Calculated results with some random noise added

alpha-Al2O3, nearest-neighbor Ti_Al–Ge_Al pair
functional: approximate HSE06
remark: some electrons of Ge_Al–Ti_Al(-3) may be the host's own
transition level below conduction band (-3/-4): 0.25 eV